ML estimates

Formula, Space group, Case, Method, E_vac − E_VBM [eV]
Ba₃SbN (101̄1) surface, P6₃/mmc, from the bulk band edges, ML-r²SCAN+rVV10, 2.4